Compound & Symmetry & Case & Functional & Remark & Result \\
\hline
Be$_{3}$Fe$_{4}$Ge$_{3}$O$_{12}$Se & P2, No. 3 & - & ML-r2SCAN+U & - & valence-band hole effective mass 26.1 m₀ \\
interface of In$_{0.25}$Al$_{0.75}$N with Mg$_{0.1875}$Zn$_{0.8125}$O, (0001) orientation, at the in-plane lattice constant of Cd$_{0.25}$Zn$_{0.75}$O & - & - & ML-HSE06 with spin–orbit coupling & this method failed a lab check & valence band offset of the first layer with respect to the second layer -0.10 eV \\
amorphous Zr46Cu45Al9 oxide & - & - & ML-DFT-r2SCAN & a learned potential made the glass & DC dielectric constant 18.9 \\
SrO(100)/InP(100), coincidence cell 2 & - & - & ML-r2SCAN+rVV10 & this method failed a lab check & ideal work of separation 0.87 J/m2 \\
amorphous Ge72Y28 oxide & - & - & ML-DFT-HSE06 & a learned potential made the glass & estimated E$_{gap}$ (incl. tail states) 4.75 eV \\
Ta$_{2}$Co/AlGaSb$_{2}$(110) metal-semiconductor junction & - & - & ML-r2SCAN with HSE06 band edges & this method failed a lab check & n-type Schottky barrier height 0.40 eV \\
Mn$_{2}$(BO$_{3}$)F & P6$_{3}$/m, No. 176 & at 300 K & ML-DFT-r2SCAN & - & lattice thermal conductivity κ$_{pure}$ of isotopically pure material 3.3 W/m-K \\
CsSb$_{3}$O$_{8}$ & P$\bar{3}$, No. 147 & - & ML-DFT-r2SCAN & - & average LTC at 300 K excluding isotope scattering, from r2SCAN Boltzmann transport calculations 3.7 W/m-K \\